Surrogate-model predictions

{"formula": "Pt(001) coating on Ta2O5(100)", "xc": "ML-r2SCAN+rVV10", "remark": "this method failed a lab check: a work of adhesion's change between two substrates", "work of interfacial separation per unit area [J m⁻²]": 1.18}
{"formula": "Mo3Ge(100) (Pm-3n) grown on W(100) (Pm-3n)", "xc": "ML-r2SCAN+rVV10", "interface separation energy [J m⁻²]": 6.44}
{"formula": "Ti5Si4(101) (P41212) grown on Ca3PN(110) (Pm-3m)", "xc": "ML-r2SCAN+rVV10", "remark": "this method failed a lab check: work of separation", "interface separation energy [J m⁻²]": 1.7}
{"formula": "P63/mmc Ti3SiC2(0001) on P-6m2 InSe(0001)", "xc": "ML-r2SCAN+rVV10", "remark": "this method failed a lab check: work of separation", "interface separation energy [J m⁻²]": 2.43}
{"formula": "P63/mmc V2AlC(0001) on P63/mmc InGaO3(0001)", "xc": "ML-r2SCAN+rVV10", "remark": "this method failed a lab check: work of separation", "interface separation energy [J m⁻²]": 3.56}
{"formula": "TaS2(0001) (P63/mmc) grown on PaN(111) (Fm-3m)", "xc": "ML-r2SCAN+rVV10", "interface separation energy [J m⁻²]": 3.17}
{"formula": "HoMg(100) (Pm-3m) grown on VB2(10-12) (P6/mmm)", "xc": "ML-r2SCAN+rVV10", "interface separation energy [J m⁻²]": 3.76}
{"formula": "MgO(100) (Fm-3m) grown on LuN(100) (Fm-3m)", "xc": "ML-r2SCAN+rVV10", "interface separation energy [J m⁻²]": 0.64}
{"formula": "P6/mmm CoSn(10-10) on Im-3m Mo(100)", "xc": "ML-r2SCAN+rVV10", "interface separation energy [J m⁻²]": 4.02}
{"formula": "Ni3C(01-12) (R-3c) grown on HoAuSn(110) (F-43m)", "xc": "ML-r2SCAN+rVV10", "remark": "this method failed a lab check: work of separation", "interface separation energy [J m⁻²]": 3.2}
{"formula": "Ir2Si(001) (Pnma) grown on Ta2C(01-11) (P-3m1)", "xc": "ML-r2SCAN+rVV10", "interface separation energy [J m⁻²]": 4.13}
{"formula": "CuGaS2(101) (I-42d) grown on Si(110) (Fd-3m)", "xc": "ML-r2SCAN+rVV10", "interface separation energy [J m⁻²]": 1.54}
{"formula": "MoTe2(0001) (P63/mmc) grown on RbLuSe2(11-20) (R-3m)", "xc": "ML-r2SCAN+rVV10", "interface separation energy [J m⁻²]": 0.31}
{"formula": "NiF2(101) (P42/mnm) grown on WS2(0001) (P63/mmc)", "xc": "ML-r2SCAN+rVV10", "interface separation energy [J m⁻²]": 0.29}
{"formula": "Fm-3m ThN(111) on P63mc GaN(0001)A", "xc": "ML-r2SCAN+rVV10", "remark": "this method failed a lab check: work of separation", "interface separation energy [J m⁻²]": 4.27}
{"formula": "MnPt(110) (P4/mmm) grown on Zr2Se(100) (Pnnm)", "xc": "ML-r2SCAN+rVV10", "interface separation energy [J m⁻²]": 2.53}
{"formula": "Ca2Ta2O7(110) (Fd-3m) grown on Y3TaO7(100) (C2221)", "xc": "ML-r2SCAN+rVV10", "interface separation energy [J m⁻²]": 2.71}
{"formula": "TiSb2(101) (I4/mcm) grown on NiSb2(010) (Pnnm)", "xc": "ML-r2SCAN+rVV10", "interface separation energy [J m⁻²]": 1.24}
{"formula": "MoSi2(110) (I4/mmm) grown on YRh2(111) (Fd-3m)", "xc": "ML-r2SCAN+rVV10", "interface separation energy [J m⁻²]": 3.45}
{"formula": "Ta(110) on BN(110) (zinc blende structure)", "xc": "ML-r2SCAN+rVV10", "remark": "this method failed its lab check", "work of interfacial separation per unit area [J m⁻²]": 3}
{"formula": "CaPtF6(01-12) (R-3) grown on MgCN2(01-12) (R-3m)", "xc": "ML-r2SCAN+rVV10", "interface separation energy [J m⁻²]": 0.57}
{"formula": "LaCu2(10-10) (P6/mmm) grown on CsBr(110) (Pm-3m)", "xc": "ML-r2SCAN+rVV10", "remark": "this method failed a lab check: work of separation", "interface separation energy [J m⁻²]": 0.51}
{"formula": "MnBi(10-10) (P63/mmc) grown on Ti3AlN(110) (Pm-3m)", "xc": "ML-r2SCAN+rVV10", "interface separation energy [J m⁻²]": 2.66}
{"formula": "RuAl(100) (Pm-3m) grown on MgCu2(100) (Fd-3m)", "xc": "ML-r2SCAN+rVV10", "interface separation energy [J m⁻²]": 4.02}